Estimates for ideal, clean interfaces

estimated r2SCAN+rVV10 gives RuB₂(001) [Pmmn]/WC(101̄0) [P6̄m2] a separation work of 3.83 J m⁻².